At the ML-r2SCAN+rVV10 with HSE06 band edges level, Cu₃Au(111) on a C(110) (diamond type) substrate shows an electron barrier of 4.06 eV.
At the ML-r2SCAN with hybrid band edges level, 1L WS₂ covered by amorphous Si₀.₈Sc₀.₂O₁.₉ (remark: a learned potential made the glass; this method failed a lab check) shows an electron barrier of 2.55 eV.
According to ML-r2SCAN+rVV10, Cl1 Fr2 I1 [R-3m] has a hole mass of 4.3 m_e.
At the ML-r²SCAN level, As1 Ca7 Ir16 O48 [P-31m] shows a bulk modulus of 112 GPa.
According to ML-r²SCAN, OsTc7N4 [I4/mmm] has a formation energy of -0.12 eV/atom.
According to ML-r²SCAN, the Au₃Cu/CdTe(110) interface has an interface energy of 0.64 J/m².
According to ML-r2SCAN with HSE06 band edges, the Pd₅In₃/AlGaSb₂(001) interface (remark: this method failed a lab check) has an electron barrier of 0.45 eV.
At the ML-r2SCAN+U level, Cr9 Fe7 K5 O38 Si6 [P1] shows a bulk modulus of 101 GPa.